Q: What does ML-r2SCAN give for a La₂Sb/AlGaSb₂ (001) Schottky junction?
A: The interfacial energy per unit area (γ_int) is -0.85 J m-2.

Task: estimate the ML-HSE06 result for aluminum incorporated on the tin sublattice in Pb₃SnTe₄ (Pmn2₁) (remark: further charges may be stable).
Answer: (0/−) defect level above the top of the valence band 0.83 eV

Task: estimate the ML-r2SCAN+rVV10 result for 1L-GaSe/antimony (0001).
Answer: ideal work of separation (unrelaxed) 0.22 J m-2

Task: estimate the ML-r2SCAN+rVV10 result for the (110) Sc₆Ni₇Al₁₆ surface (Fm3̄m).
Answer: surface energy 1.91 J m-2

Task: estimate the ML-GW (G0W0@r2SCAN) result for Ag2HgGeO2S2 (C2).
Answer: predicted band gap 1.21 eV

Q: What does ML-HSE06 give for oxygen incorporated on the arsenic sublattice in gallium monoarsenide (F4̄3m) (remark: further charges may be stable)?
A: The (0/−) defect level above the top of the valence band is 1.05 eV.

Task: estimate the ML-r2SCAN result for an isolated Zn solute atom in elemental tin (I4₁/amd).
Answer: heat of solution with respect to the pure elemental solute 0.35 eV

Q: What does ML-r2SCAN give for Fe4Sn3Si (R3)?
A: The rigidity modulus is 43.7 GPa.

Task: estimate the ML model of a dielectric-dependent hybrid + spin-orbit coupling result for the Ba₀.₅Pb₀.₅Hf₀.₂₅Ti₀.₇₅O₃/Pb₀.₅Sr₀.₅SnO₃ interface (substrate: Ba₀.₅Pb₀.₅SnO₃(001)) (remark: this method failed a lab check).
Answer: CBO (second layer − the first layer) 0.25 eV

Task: estimate the ML-r2SCAN result for non-crystalline Al₂O₃-La₂O₃-TiO₂ (molar ratio 76.4:12.3:11.3) (remark: a learned potential made the glass).
Answer: ε(0) 11.6

Task: estimate the ML-HSE06 + spin-orbit coupling result for the Al₀.₈₁₂₅Ga₀.₁₈₇₅As₀.₁₂₅P₀.₈₇₅/gallium arsenide interface (substrate: GaAs(001)) (remark: this method failed a lab check).
Answer: VBO (first layer − the second layer) -0.75 eV

Task: estimate the ML-r2SCAN result for AuPb2 on InGaAs2(110).
Answer: interfacial energy per unit area (γ_int) 0.55 J m-2

Q: What does ML-r2SCAN give for Zr₃Cr₉Te₈Se₄ (P3̄m1)?
A: The predicted band gap is 0.00 eV.

Task: estimate the ML-G0W0 with spin-orbit coupling result for Ru₂Re₄S₁₁ (P1̄).
Answer: predicted band gap 1.24 eV

Task: estimate the ML-r2SCAN+rVV10 result for a neutral tellurium monovacancy in ordered Cd₀.₅Mg₀.₅Te (I4̄2d) (in the tellurium-rich limit).
Answer: E_f 3.21 eV

Task: estimate the ML-r2SCAN+rVV10 result for fluorite-type cadmium fluoride (111) covered by sodium (110) (remark: this method failed a lab check).
Answer: work of separation W_sep 1.06 J m-2